Rough figures, taken from calculations and perturbed at random

wurtzite GaN [P63mc], As on N's site next to B on Ga's site | approximate HSE06 | binding energy (positive if they attract) (Fermi level at mid-gap) 0.93 eV